The numbers that follow are not calculations or measurements: all are machine-learned estimates of what the specified method would give. Some random noise has been added.

The predicted interfacial work of separation (both surfaces relaxed, impurity retained by the one that binds it more strongly) for the Cu(001)-on-WC-ended ζ-Fe2N-type W2C(110) interface carrying a sheet density of 2.5e14 S atoms per cm² (remark: not checked against measurements), using ML-estimated r2SCAN, is about 2.1 J/m².
This section concerns TiAl(101) bonded to Hf-ended orthorhombic perovskite-type SrHfO3(101) with O impurities at 1.3e15 cm⁻² in between (remark: this method failed a lab check: a work of adhesion's change between two substrates), whose interfacial work of separation (both surfaces relaxed, impurity retained by the one that binds it more strongly) in ML-estimated r2SCAN+rVV10 is 1.80 J/m².
In ML-estimated r2SCAN+rVV10, the work of separation after relaxation associated with the La(111)/CrB-type VB(101) interface with 1.62 ML of B (remark: this method has passed no lab check, and failed one on pairs that react) is 3.48 J/m2.
Evaluating the relaxed separation energy per unit area for the Ir(001)/rutile-type IrO2(110) junction incorporating B at an areal density of 2.5 nm^-2 (remark: this method has passed no lab check, and failed one on pairs that react) with ML-estimated r2SCAN+rVV10 gives 2.6 J/m².
Estimated relaxed separation work for the Sn(100)/HfSi2(111) (C49 structure) boundary decorated with an amount of H equivalent to 1 ML (remark: not checked against measurements) (ML-estimated r2SCAN): 0.3 J/m2.
For the work of separation after relaxation of a film of AgMg(110) on Si-ended 312 MAX-type Ti3SiC2(0001) with O at an areal density of 10.1 nm^-2 at the interface (remark: not checked against measurements), ML-estimated r2SCAN yields about 1.8 J/m².
Question: For a layer of K(110) on a substrate of LaB6(111) (calcium hexaboride structure) with Zr at 10.7 atoms per nm² sandwiched between them (remark: this method has passed no lab check, and failed one on pairs that react), what is the impurity-modified work of separation in ML-estimated r2SCAN+rVV10? Answer: 0.7 J/m2.
ML-estimated r2SCAN+rVV10 predicts the relaxed separation work for the Re(0001)-on-VB(111) (CrB structure) interface carrying a sheet density of 1.0e15 H atoms per cm² (remark: this method has passed no lab check, and failed one on pairs that react) to be 3.66 J/m2.
In the ML-estimated r2SCAN description of the interface between Sn(100) and Ti-ended Mn5Si3-type Ti5Si3(0001) containing a sheet density of 3.5e14 F atoms per cm² (remark: not checked against measurements), the film-substrate work of separation (including relaxation, with the impurity remaining on the surface where it is more stable) is about 1.2 J/m2.
Within the ML-estimated r2SCAN+rVV10 approximation, the separation energy per unit area (after relaxation, impurity kept on the side that minimizes the energy) for the Au(111)/rock salt-type NaF(001) boundary decorated with H at 0.33 monolayer coverage (remark: this method failed a lab check: a work of adhesion's change between two substrates) takes the value 0.2 J/m².
Method: ML-estimated r2SCAN+rVV10; property: work of adhesion (energy per area to part the interface into relaxed surfaces, leaving the impurity where the energy is lower); structure: Cu(001) on TiN(001) (rock salt structure) with 2.5 atoms/nm² of B trapped beneath the film (remark: this method has passed no lab check, and failed one on pairs that react); value: 2.5 J/m2.
With ML-estimated r2SCAN, the work of adhesion (energy per area to part the interface into relaxed surfaces, leaving the impurity where the energy is lower) for an interface holding Mn at a coverage of 0.15 ML between Ir(111) and In2O3(0001) (corundum structure) (remark: not checked against measurements) is 2.2 J/m².
[ML-estimated r2SCAN] The work of separation (relaxed, with the impurity staying on whichever surface gives the lower energy) for the Rh(001)/Sc2O3(110) (bixbyite structure) interface with S impurities at 7.3e14 cm⁻² (remark: not checked against measurements) is about 0.3 J/m2.
Result for an interface holding 1.3e15 atoms/cm² of Si between Pt(111) and rhombohedral oxyfluoride-type YOF(0001) (remark: this method failed a lab check: a work of adhesion's change between two substrates), ML-estimated r2SCAN+rVV10 level, work of separation (relaxed, with the impurity staying on whichever surface gives the lower energy): 0.49 J/m2.
